Calculated results with some random noise added

Compound  Symmetry  System  Theory  Remark  Result
monoclinic HfO2  -  first-neighbour pair formed by the H_i defect and the Hf vacancy  approximate HSE06  the host may rearrange around v_Hf–H_i(+1); the host may rearrange around v_Hf–H_i(0)  (+1/0) level measured from the valence band maximum 0.67 eV
wurtzite AlN  P63mc  1NN complex of one Zr atom in place of a host Al atom with a vacancy on the Al sublattice  approximate HSE06  at or just beyond a band edge in HSE06  -2/-3 ionization level above the VBM 5.91 eV
sapphire (Al2O3)  -  N-on-O substitution adjacent to one Ge atom in place of a host Al atom  approximate HSE06  -  energy of the +2/+1 transition above the valence band top 0.77 eV
4H-SiC  P63mc  Mg on Si's site next to vanadium (V, which isn't a vacancy) on Si's site  approximate HSE06  at or just beyond a band edge in HSE06  (2−/3−) level relative to the valence band maximum 3.21 eV
zircon-type HfSiO4  -  missing O atom beside B replacing a Si atom  approximate HSE06  -  transition level above valence band (+2/+1) -0.08 eV
C-type Sc2O3  -  vacant oxygen site beside a zirconium atom occupying a scandium site  approximate HSE06  -  +1/0 charge-state transition energy above the VBM 4.8 eV
monoclinic ZrO2  -  Si_Zr substitutional defect adjacent to the La_Zr substitutional defect  approximate HSE06  the host may rearrange around La_Zr–Si_Zr(+1); the host may rearrange around La_Zr–Si_Zr(+2)  thermodynamic +2/+1 level above the valence band 0.31 eV
β-Si3N4  -  C on N's site next to P on Si's site  approximate HSE06  -  transition level above valence band (+1/0) 1.11 eV
bulk 2H-WSe2  -  1NN complex of Cl at a site normally held by Se with Cl at a site normally held by Se  approximate HSE06  -  0/-1 thermodynamic level (from VBM) 1.11 eV
wurtzite GaN  -  Be replacing a Ga atom next to interstitial F  approximate HSE06  Be_Ga–F_i(+1) can rearrange into a lower defect; Be_Ga–F_i can rearrange into a lower defect  ε(+1/0) − E_V 0.48 eV
cubic BN  -  C on B's site next to a vacancy of B  approximate HSE06  -  transition level above valence band (-1/-2) 2.96 eV
HfZrO4  Pc  Mg on the Hf site paired with N at an O site, an ordered alloy  approximate HSE06  the host may rearrange around Mg_Hf–N_O(0)  thermodynamic 0/-1 level above the valence band 2.38 eV